{"formula": "Al3 Si1 Sr2 Zn4", "sg": "C2, monoclinic", "xc": "ML-DFT-r2SCAN", "elastic stiffness C44 [GPa]": 40}
{"formula": "Ni3Ir7", "sg": "C2/m", "xc": "ML-DFT-r2SCAN", "elastic stiffness C44 [GPa]": 198}
{"formula": "ScTaCoHf", "sg": "F-43m", "xc": "ML-DFT-r2SCAN", "elastic stiffness C44 [GPa]": 72}
{"formula": "Ca1 Mg1 N4 W2", "sg": "P-3m1, trigonal", "xc": "ML-DFT-r2SCAN", "elastic stiffness C44 [GPa]": 149}
{"formula": "Ge1 S2 Sc4 Se1", "sg": "P2/m, monoclinic", "xc": "ML-DFT-r2SCAN", "elastic stiffness C44 [GPa]": 75}
{"formula": "Al2 Ga3 V4", "sg": "C2/m, monoclinic", "xc": "ML-DFT-r2SCAN", "elastic stiffness C44 [GPa]": 108}
{"formula": "Nb1 Rh5 Si4", "sg": "P4/mmm, tetragonal", "xc": "ML-DFT-r2SCAN", "elastic stiffness C44 [GPa]": 100}
{"formula": "K1 La2 Nb1 O6", "sg": "C2/m, monoclinic", "xc": "ML-DFT-r2SCAN", "elastic stiffness C44 [GPa]": 45}
{"formula": "Al1 Mn8 Ti3", "sg": "P3m1, trigonal", "xc": "ML-DFT-r2SCAN", "elastic stiffness C44 [GPa]": 77}
{"formula": "Ca1 Ga1 Ge1 La1", "sg": "Amm2, orthorhombic", "xc": "ML-DFT-r2SCAN", "elastic stiffness C44 [GPa]": 34}
{"formula": "Ga1 Nb6 Sn1", "sg": "Amm2, orthorhombic", "xc": "ML-DFT-r2SCAN", "elastic stiffness C44 [GPa]": 58}
{"formula": "FeAgP", "sg": "P4/nmm", "xc": "ML-DFT-r2SCAN", "elastic stiffness C44 [GPa]": 27}
{"formula": "TaMo2Cr", "sg": "F-43m", "xc": "ML-DFT-r2SCAN", "elastic stiffness C44 [GPa]": 78}
{"formula": "Ti4TaTe4", "sg": "Pm", "xc": "ML-DFT-r2SCAN", "elastic stiffness C44 [GPa]": 41}
{"formula": "Ba1 Sr2 Te3", "sg": "Immm, orthorhombic", "xc": "ML-r2SCAN+rVV10", "elastic stiffness C44 [GPa]": 20}
{"formula": "Ti6VGa", "sg": "Pm-3", "xc": "ML-DFT-r2SCAN", "elastic stiffness C44 [GPa]": 49}
{"formula": "Na1 Sc1 Se6 Si2", "sg": "C2/c, monoclinic", "xc": "ML-DFT-r2SCAN", "elastic stiffness C44 [GPa]": 16}
{"formula": "Mg4NbRu3", "sg": "P4/mmm", "xc": "ML-DFT-r2SCAN", "elastic stiffness C44 [GPa]": 65}
{"formula": "Ce3Bi2Te", "sg": "Immm", "xc": "ML-r2SCAN+rVV10", "elastic stiffness C44 [GPa]": 26}
{"formula": "Ga1 Lu1 O1", "sg": "P-3, trigonal", "xc": "ML-DFT-r2SCAN", "elastic stiffness C44 [GPa]": 46}
{"formula": "Gd6 Zn23", "sg": "Fm-3m, cubic", "xc": "ML-DFT-r2SCAN", "elastic stiffness C44 [GPa]": 56}
{"formula": "F6 H4 Ta3 Zr2", "sg": "Imm2, orthorhombic", "xc": "ML-DFT-r2SCAN", "elastic stiffness C44 [GPa]": 28}
{"formula": "Ba1 Cr2 O8 Y1", "sg": "F222, orthorhombic", "xc": "ML-r2SCAN+U", "elastic stiffness C44 [GPa]": 31}
{"formula": "Y2CdSb4", "sg": "P-4m2", "xc": "ML-r2SCAN+rVV10", "elastic stiffness C44 [GPa]": 26}